These calculated values have been blurred a little, so none is exact

## Y3Al5O12, interstitially diffusing C in the +4 charge state, garnet
approximate r2SCAN results
energy barrier for diffusion (excluding formation) (in all three dimensions): 2.16 eV

## 3C-SiC, 0 state of vacancy-mediated O_Si (V_Si partner), unpaired electrons: 2
approximate r2SCAN results
remark: The search reached its limit of time before it had tried every likely hop, so a lower path is likelier than usual; In r2SCAN the search met a form with two or more host atoms on other elements' sites, 4.7 eV under the path's top; The r2SCAN search in 128 sites also met a path whose top is at only about 6.1 eV; If the spin changes on the way, to 0 unpaired electrons, the barrier in r2SCAN could be as low as 4.90 eV, or lower if opposite spins part; If the spin changes on the way, to 0 unpaired electrons, the barrier in HSE06 could be as low as 5.23 eV, or lower if opposite spins part; In r2SCAN, in the smaller cell, this record's own spin lies at only 5.03 eV at the highest saddle of the path with 0 unpaired electrons
migration energy (in all three dimensions): 6.53 eV

## crystalline InGaZnO4, with Ga and Zn ordered in rows, Ta on interstitial sites with charge +5
approximate HSE06 results
remark: The r2SCAN search in the smaller supercell gave a path whose top lies 0.4 eV above this path's highest saddle in that same cell; In r2SCAN a form with the displaced host atom further from the guest, or the host further rearranged, lies up to 1.2 eV below the lowest compact form
activation energy for migration (along [0 1 0]): 1.4 eV

## GaN (P63mc), Br migration by the interstitial mechanism, wurtzite, charge +1
approximate r2SCAN results
remark: In r2SCAN a form with the displaced host atom further from the guest, or the host further rearranged, lies up to 0.2 eV below the lowest compact form
diffusion barrier (within the (0 0 1) plane): 1.31 eV

## Al2O3 (R-3c), Ca_Al-V_Al pair carrying total charge -4, corundum
approximate HSE06 results
remark: 2 of the search's elastic bands or relaxations gave no result, which could hide a lower path; The guest and the vacancy have formal charges of one sign, so they may repel, and be kept together only by the definition
energy barrier for diffusion (excluding formation) (within the (0 0 1) plane): 2.58 eV

## TiO2, interstitial Si atoms in the +4 charge state, rutile
approximate HSE06 results
migration barrier (along [0 0 1]): 0 eV

## bulk hexagonal BN, diffusing Al interstitials carrying total charge +3
approximate r2SCAN results
kinetic barrier to long-range diffusion (within the (0 0 1) plane): 0.75 eV

## rhombohedral LaAlO3, P on interstitial sites with charge +5
approximate HSE06 results
remark: r2SCAN's barrier changed by +0.54 eV from the smaller supercell to the larger, so it may not be converged in the cell's size
diffusion barrier (in all three dimensions): 1.69 eV

## BeO (P63mc), +2 state of the interstitial Ca atom, wurtzite
approximate HSE06 results
remark: r2SCAN's barrier changed by +0.30 eV from the smaller supercell to the larger, so it may not be converged in the cell's size
kinetic barrier to long-range diffusion (within the (0 0 1) plane): 1.92 eV

## SiO2, O-site F with an adjacent O vacancy, q = +1, α-quartz
approximate HSE06 results
remark: r2SCAN's barrier changed by +0.31 eV from the smaller supercell to the larger, so it may not be converged in the cell's size; The r2SCAN search in 72 sites also met a path whose top is at only about 4.1 eV; At the highest saddle the closed shell isn't the lowest electronic state
kinetic barrier to long-range diffusion (in all three dimensions): 5.23 eV

## W (Im-3m), Mn_W-V_W pair, bcc
approximate r2SCAN results
activation energy for migration (in all three dimensions): 1.85 eV

## HfO2 (Pca21), Sc_Hf–V_Hf complex in charge state -5, polar orthorhombic
approximate HSE06 results
remark: The guest and the vacancy have formal charges of one sign, so they may repel, and be kept together only by the definition; The r2SCAN search in 96 sites also met a path whose top is at only about 2.2 eV
migration barrier (along [0 0 1]): 2.22 eV

## Ga2O3 (C2/m), Y substituting Ga and migrating via a Ga vacancy carrying total charge -3, β-phase
approximate r2SCAN results
remark: r2SCAN's barrier changed by +0.34 eV from the smaller supercell to the larger, so it may not be converged in the cell's size; In r2SCAN a form with the empty site further from the guest, or the host further rearranged, lies up to 0.2 eV below the lowest compact form
migration barrier (along [0 1 0]): 1.58 eV

## GaAs (F-43m), migration of interstitial Si, zinc-blende, charge +2
approximate r2SCAN results
migration barrier (in all three dimensions): 0.65 eV

## Ir (Fm-3m), vanadium migration by the vacancy mechanism, fcc, on Ir's site, paired with a vacancy of Ir
approximate DFT-r2SCAN results
migration barrier (in all three dimensions): 2.14 eV

## SnO2 (P42/mnm), -1 state of F atom at an interstitial site, rutile
approximate r2SCAN results
migration barrier (along [0 0 1]): 0.35 eV

## HfSiO4 (I41/amd), Zr migration by the interstitial mechanism, zircon-type, charge +4
approximate r2SCAN results
activation energy for migration (along [0 0 1]): 1.39 eV

## bixbyite Sc2O3, mobile interstitial Zn in the 0 charge state
approximate HSE06 results
migration barrier (in all three dimensions): 1 eV

## GeO2, Cu(i), q = +1, rutile
approximate r2SCAN results
hopping barrier for long-range diffusion (along [0 0 1]): 0.47 eV

## ZnTe, As interstitial, q = -1, zinc-blende
approximate r2SCAN results
hopping barrier for long-range diffusion (in all three dimensions): 0.43 eV

## YOF, Zr atom at an interstitial site [+4], rhombohedral
approximate HSE06 results
remark: In r2SCAN the search met a form with two or more host atoms on other elements' sites, 3.4 eV under the path's top; The lowest form's or the saddle's largest moves, in the smaller cell and then in HSE06, add up to over 0.8 Å, so HSE06's value is less sure
kinetic barrier to long-range diffusion (within the (0 0 1) plane): 3.52 eV

## Ru (P63/mmc), vacancy-mediated Zn diffusion, hcp, on Ru's site, paired with a vacancy of Ru
approximate r2SCAN results
migration barrier (in all three dimensions): 1.87 eV

## ZrO2, Ge_int in charge state +4, monoclinic
approximate r2SCAN results
long-range migration barrier (within the (1 0 0) plane): 2.85 eV

## C, Ti atom at an interstitial site, q = 0, diamond-cubic
approximate r2SCAN results
long-range migration barrier (in all three dimensions): 1.28 eV

## Ge (Fd-3m), C on interstitial sites carrying total charge 0, diamond-cubic, unpaired electrons: 2
approximate r2SCAN results
hopping barrier for long-range diffusion (in all three dimensions): 0.52 eV

## fcc Rh, vacancy-mediated vanadium diffusion on the Rh sublattice
approximate r²SCAN results
3D migration barrier: 1.72 eV

## La2O3 (P-3m1), mobile interstitial Zr in charge state +2, hexagonal, unpaired electrons: 2
approximate r2SCAN results
kinetic barrier to long-range diffusion (within the (0 0 1) plane): 2.38 eV

## Ni (Fm-3m), W_Ni–V_Ni pair, fcc
approximate r2SCAN results
migration energy (in all three dimensions): 0.91 eV

## HfZrO4 (Pc), interstitial Ca diffusion, ordered ferroelectric, charge +2
approximate r2SCAN results
remark: r2SCAN's barrier changed by +0.34 eV from the smaller supercell to the larger, so it may not be converged in the cell's size
rate-limiting migration barrier (along [1 0 0]): 2.43 eV

## β-Si3N4, interstitial S atom in charge state 0
approximate HSE06 results
migration barrier (along [0 0 1]): 0.91 eV

## tetragonal SrTiO3, +3 state of the B interstitial
approximate r2SCAN results
rate-limiting migration barrier (in all three dimensions): 2.15 eV

## YF3, Ta interstitial with charge +2, orthorhombic, unpaired electrons: 1
approximate r2SCAN results
long-range migration barrier (along [0 1 0]): 0.99 eV